Formula  Method  Remark  Schottky barrier to the conduction band [eV]
GaTe monolayer/Cd(10-10)  ML-r²SCAN+rVV10 with HSE06 band edges  this method failed a lab check  0.53